{"formula": "Bi2MoO6 (120) on top of ZrGeTe4 (010)", "xc": "ML-r2SCAN+rVV10 with HSE06 band edges", "valence band discontinuity ΔE_v (positive if higher in Bi2MoO6) [eV]": -2.6}
{"formula": "RbUBr6", "sg": "R-3", "xc": "ML-r2SCAN+rVV10", "incompressibility [GPa]": 13}
{"formula": "HfZrSn2O8", "sg": "I41/a", "case": "neutral O vacancy defect, O-rich", "xc": "ML-r2SCAN", "formation enthalpy [eV]": 4.1}
{"formula": "amorphous sodium-aluminum-carbon (7 at.% Na, 5 at.% Al and 88 at.% C, 2.367 g/cm3)", "xc": "ML-r2SCAN+rVV10", "remark": "a learned potential made the glass", "Young's modulus [GPa]": 250}